Estimates for ideal, clean interfaces

{"compound": "film of hexagonal Nd2O3(0001) on orthorhombic SrGa2Te4(010)", "method": "ML-r2SCAN+rVV10", "separation work [J/m²]": 0.61}
{"compound": "film of orthorhombic Pd3Te2(010) on cubic Ir(110)", "method": "ML-r2SCAN+rVV10", "separation work [J/m²]": 3.6}
{"compound": "film of monoclinic V2O5(001) on wurtzite CuI(10-10)", "method": "ML-r2SCAN+rVV10", "separation work [J/m²]": 0.34}
{"compound": "film of tetragonal TiAl3(101) on cubic TiW(100) [bcc (100)]", "method": "ML-r2SCAN+rVV10", "separation work [J/m²]": 3.72}
{"compound": "film of β-Mn-type Mo3Al2C(100) on monoclinic HgCdO2(11-1)", "method": "ML-r2SCAN+rVV10", "remark": "this method failed a lab check: work of separation", "separation work [J/m²]": 3.02}
{"compound": "film of fcc Co(111) on rhombohedral Ni3S2(10-11)", "method": "ML-r2SCAN+rVV10", "separation work [J/m²]": 2.53}
{"compound": "film of orthorhombic YGe(001) on cubic Li2Se(111)", "method": "ML-r2SCAN+rVV10", "remark": "this method failed a lab check: work of separation", "separation work [J/m²]": 0.77}
{"compound": "CoAl(110) deposited on CaWO4(001)", "method": "ML-r2SCAN+rVV10", "remark": "this method failed a lab check: a work of adhesion's change between two substrates", "ideal work of separation (W_sep) [J/m²]": 0.64}
{"compound": "film of rhombohedral Bi2GeTe4(0001) on tetragonal CsAgO(110)", "method": "ML-r2SCAN+rVV10", "separation work [J/m²]": 0.29}
{"compound": "film of cubic RuSi(110) on rhombohedral BaTiO3(11-20)", "method": "ML-r2SCAN+rVV10", "separation work [J/m²]": 1.35}
{"compound": "P4132 Mo3Al2C(110) on R3m BaTiO3(11-20)", "method": "ML-r2SCAN+rVV10", "remark": "this method failed a lab check: work of separation", "separation work [J/m²]": 1.84}
{"compound": "film of tetragonal Pt3Ge(112) on hexagonal ZrB2(10-11)", "method": "ML-r2SCAN+rVV10", "separation work [J/m²]": 4.08}